A fitted model's guesses for materials that may not exist:

- K5TiO4(OH) (P-1): ML-HSE06 predicted band gap 4.75 eV
- KLiSn2S3 (R3m): ML-HSEsol predicted band gap 1.55 eV
- CrKP2Se4S3 (C2): ML-HSE06 predicted band gap 2.64 eV
- Np3NaRb4O12 (I4/mmm): ML-HSE06 predicted band gap 2.76 eV
- K8FeBSb7AuS18 (C2): ML-HSE06 predicted band gap 1.84 eV
- Rh2NaO2Cl6 (C2/m): ML-HSE06 predicted band gap 0.00 eV
- Co2Fe2MgCl6F6 (P4_2/mnm): ML-HSE06 predicted band gap 3.17 eV
- CsCO2N6 (P2_1/c): ML-HSE06 predicted band gap 4.34 eV